Machine-learning estimates for possibly hypothetical materials:

At the ML-r²SCAN+rVV10 level, Y4Ti12PRuN3 (C2/m, #12) shows a plasma energy of 1.83 eV.
At the ML-r2SCAN meta-GGA level, GaY2Rh9 (I4/mmm, #139) shows a plasma energy of 3.85 eV.
At the ML-r2SCAN meta-GGA level, MnFe4Ga3 (Pmmm, #47) shows a plasma energy of 3.61 eV.
At the ML-r2SCAN meta-GGA level, Yb3Ni9Al2 (Immm, #71) shows a plasma energy of 2.44 eV.
At the ML-r2SCAN meta-GGA level, BaSr3CaMg17Sn6 (R3m) shows a plasma energy of 2.54 eV.
According to ML-r2SCAN meta-GGA, Mn3IrGe4 (Pm, #6) has a plasma energy of 2.94 eV.
At the ML-r2SCAN meta-GGA level, CrV3Se6 (P-1, #2) shows a plasma energy of 0.72 eV.
According to ML-r2SCAN meta-GGA, YZn2Sn (P4/mmm, #123) has a plasma energy of 5.80 eV.
At the ML-r2SCAN meta-GGA level, Ca6CoP2 (P-62m, #189) shows a plasma energy of 1.11 eV.
At the ML-r2SCAN meta-GGA level, Sc2Ni3Ga (I-43m, #217) shows a plasma energy of 2.93 eV.
According to ML-r2SCAN meta-GGA, Ni5ErSe8 (F-43m, #216) has a plasma energy of 2.16 eV.
At the ML-r2SCAN meta-GGA level, Ca5Cu2In (I4/mcm, #140) shows a plasma energy of 2.61 eV.
At the ML-r2SCAN meta-GGA level, Mg2Pd12P7 (P-6, #174) shows a plasma energy of 2.60 eV.
At the ML-r2SCAN meta-GGA level, BaPd5As2 (Ama2) shows a plasma energy of 2.71 eV.
According to ML-r2SCAN meta-GGA, Pr2Ni2In (P4/mbm) has a plasma energy of 3.51 eV.
According to ML-r2SCAN meta-GGA, Mg6Zn5Al (Cmmm, #65) has a plasma energy of 8.24 eV.